Estimated by a model fitted to DFT

ML-r2SCAN+rVV10 run on Pmmn CrSBr(001)/P3_121 AlPO4(0001) finished: ideal work of separation = 0.21 J m-2
ML-r2SCAN+rVV10 run on C2/m Zn2V2O7(021) on Ia-3 Y2O3(110) finished: ideal work of separation = 0.87 J m-2
ML-r2SCAN+rVV10 run on R-3m CdCl2(0001) on R-3m Ba2NF(0001) finished: ideal work of separation = 0.58 J m-2
ML-r2SCAN+rVV10 run on I4/mcm Pt3Ge(101)/R-3 MgPSe3(0001) (remark: this method failed a lab check: work of separation) finished: ideal work of separation = 0.67 J m-2
ML-r2SCAN+rVV10 run on Pbcn MgNb2O6(100)/Fd-3m Si(110) finished: ideal work of separation = 1.07 J m-2
ML-r2SCAN+rVV10 run on P6_3/mmc CuS(0001)/I4/m Nb21S8(110) finished: ideal work of separation = 4.32 J m-2
ML-r2SCAN+rVV10 run on R-3m Ca2AsI(10-14)/Fm-3m NaCl(100) finished: ideal work of separation = 0.33 J m-2
ML-r2SCAN+rVV10 run on Im-3m W(111) on Fm-3m ErAs(100) finished: ideal work of separation = 2.53 J m-2
ML-r2SCAN+rVV10 run on I4_1md NbP(001)/Fd-3m HfW2(100) finished: ideal work of separation = 4.48 J m-2
ML-r2SCAN+rVV10 run on Pm-3m YAg(110) on Cmc21 BaMgF4(010) (remark: this method failed a lab check: work of separation) finished: ideal work of separation = 0.75 J m-2
ML-r2SCAN+rVV10 run on Cmcm ZrSi2(001) on R3m GeTe(11-20) (remark: this method failed a lab check: work of separation) finished: ideal work of separation = 1.2 J m-2
ML-r2SCAN+rVV10 run on P63/mmc C(0001) on Pnma FeB(110) finished: ideal work of separation = 0.06 J m-2